Machine-learning estimates, not calculations

## fcc Au(111)/rhombohedral PdCoO2(0001) interface
ML-r²SCAN+rVV10 results
interfacial work of separation: 3.57 J/m^2

## W(110)–N-ended Ti3AlN(001) interface
ML-r²SCAN+rVV10 results
remark: this method has passed no lab check, and failed one on pairs that react
interfacial work of separation: 4.05 J/m^2

## tetragonal Zr2Ni(101)/monoclinic Sr2Ru3O10(100) interface
ML-r²SCAN+rVV10 results
interfacial work of separation: 4.49 J/m^2

## Pnma Pd3B(001) on Fd-3m YRh2(110)
ML-r²SCAN+rVV10 results
interfacial work of separation: 3.68 J/m^2

## hexagonal Nb2AlC(0001)/tetragonal ZnP2(001) interface
ML-r²SCAN+rVV10 results
remark: this method failed a lab check: work of separation
interfacial work of separation: 2.48 J/m^2

## cubic TaN(100)/cubic Sc3InN(100) interface
ML-r²SCAN+rVV10 results
interfacial work of separation: 4.17 J/m^2

## P63/mmc Hf(10-10) on P63/mmc Zr2InN(0001)
ML-r²SCAN+rVV10 results
interfacial work of separation: 3.6 J/m^2

## Pm-3m LaCd(111) on P-3m1 MgO2H2(0001)
ML-r²SCAN+rVV10 results
remark: this method failed a lab check: work of separation
interfacial work of separation: 0.98 J/m^2

## orthorhombic CrB(021)/hexagonal Co(0001) interface
ML-r²SCAN+rVV10 results
interfacial work of separation: 5.46 J/m^2

## rhombohedral As(0001)/rhombohedral NaInS2(10-11) interface
ML-r²SCAN+rVV10 results
remark: this method failed a lab check: work of separation
interfacial work of separation: 0.28 J/m^2

## Zn(0001)–Ta-ended TaB2(0001) interface
ML-r²SCAN+rVV10 results
remark: this method has passed no lab check, and failed one on pairs that react
interfacial work of separation: 3.36 J/m^2

## P-4m2 Si3Ge(210) [diamond structure (310)] on Fm-3m CaS(100)
ML-r²SCAN+rVV10 results
interfacial work of separation: 0.65 J/m^2

## monoclinic ScAl3N4(010) [wurtzite (11-20)]/pyroxene-type BiGaO3(001) interface
ML-r²SCAN+rVV10 results
interfacial work of separation: 1.8 J/m^2

## MoSi2-type TaNi2(110)/fcc Pt(110) interface
ML-r²SCAN+rVV10 results
interfacial work of separation: 5.3 J/m^2

## cubic TiW(110) [bcc (110)]/orthorhombic Ag2GeO3(011) interface
ML-r²SCAN+rVV10 results
remark: this method failed a lab check: work of separation
interfacial work of separation: 4.36 J/m^2

## P6/mmm ScB2(0001) on P63/mcm Zr5Si3(10-10)
ML-r²SCAN+rVV10 results
interfacial work of separation: 5.1 J/m^2

## pyrite-type CuS2(100)/cubic ZnGa2O4(110) interface
ML-r²SCAN+rVV10 results
remark: this method failed a lab check: work of separation
interfacial work of separation: 0.7 J/m^2

## AuCu3-type TmIn3(110)/tetragonal VNi3(112) interface
ML-r²SCAN+rVV10 results
interfacial work of separation: 2.96 J/m^2

## CsCl-type SmRh(100)/rhombohedral NaYS2(0001) interface
ML-r²SCAN+rVV10 results
remark: this method failed a lab check: work of separation
interfacial work of separation: 1.08 J/m^2

## Cu3Au(111)–Sr-ended SrSnO3(010) interface
ML-r²SCAN+rVV10 results
remark: this method failed a lab check: a work of adhesion's change between two substrates
interfacial work of separation: 0.91 J/m^2

## hexagonal Mg(10-10)/trigonal MgCl2(0001) interface
ML-r²SCAN+rVV10 results
remark: this method failed a lab check: work of separation
interfacial work of separation: 0.16 J/m^2

## SiO2(101) [I-42d]/rhombohedral ZnTiO3(0001) interface
ML-r²SCAN+rVV10 results
interfacial work of separation: 1.7 J/m^2

## tetragonal MgF2(100)/rhombohedral RbPrSe2(0001) interface
ML-r²SCAN+rVV10 results
interfacial work of separation: 0.21 J/m^2

## monoclinic Ta2Se3(10-1)/tetragonal SnO2(110) interface
ML-r²SCAN+rVV10 results
remark: this method failed a lab check: work of separation
interfacial work of separation: 0.62 J/m^2